Machine-learning estimates, not calculations

ML-predicted r2SCAN+rVV10 predicts that Ta2C(0001)/AlGaAs2(001) [zincblende (100)] (remark: this method failed a lab check: work of separation) has a separation work of 2.61 J m⁻².
ML-predicted r2SCAN+rVV10 predicts that ThNi2(10-11)/LaN(100) (remark: this method failed a lab check: work of separation) has a separation work of 1.77 J m⁻².
ML-predicted r2SCAN+rVV10 gives Ta2GaC(0001)/As2Te3(100) (remark: this method failed a lab check: work of separation) a separation work of 3.1 J m⁻².
ML-predicted r2SCAN+rVV10 predicts that Y2C(0001)/HoTl(111) has a separation work of 1.97 J m⁻².
ML-predicted r2SCAN+rVV10 gives Ta2N(10-10)/SnS2(0001) (remark: this method failed a lab check: work of separation) a separation work of 2.53 J m⁻².
ML-predicted r2SCAN+rVV10 gives TaN(10-11) [P-6m2]/HfIr3(110) a separation work of 5.65 J m⁻².
ML-predicted r2SCAN+rVV10 gives SrSn(001)/CaSnF6(01-12) (remark: this method failed a lab check: work of separation) a separation work of 0.78 J m⁻².
ML-predicted r2SCAN+rVV10 gives P-3m1 Sc2C(01-11) on P41212 Ti5Si4(100) a separation work of 3.46 J m⁻².
ML-predicted r2SCAN+rVV10 gives AgInS2(101)/KrF2(112) a separation work of 1.1 J m⁻².
ML-predicted r2SCAN+rVV10 predicts that CrB4(100)/MgBr2(0001) (remark: this method failed a lab check: work of separation) has a separation work of 0.67 J m⁻².
ML-predicted r2SCAN+rVV10 gives Fm-3m BaTe(100) on P41212 SiO2(100) a separation work of 1.74 J m⁻².
ML-predicted r2SCAN+rVV10 gives Co2FeAl(100)/NbIr(100) a separation work of 4.99 J m⁻².